Rough figures, taken from calculations and perturbed at random

| Compound | Space group | Case | Method | Remark | Result |
|---|---|---|---|---|---|
| baddeleyite (ZrO2) | - | F on O's site next to La on Zr's site | approximate HSE06 | at or just beyond a band edge in HSE06 | ε(0/-2) above the valence band maximum 5.2 eV |
| HfZrO4 | Pc | La_Hf substitution next to the O vacancy, an ordered alloy | approximate HSE06 | - | binding energy (attraction positive) for La_Hf(-1) + v_O(-2) → La_Hf–v_O(-3) -0.24 eV |
| ZnO | - | Cu(i) in charge state +1, wurtzite | approximate r2SCAN | - | long-range migration barrier (within the (0 0 1) plane) 0.22 eV |
| SiGe | F-43m | interstitial Co diffusion, ordered zinc-blende, charge +1, unpaired electrons: 2 | approximate r2SCAN | - | migration barrier (in all three dimensions) 0.72 eV |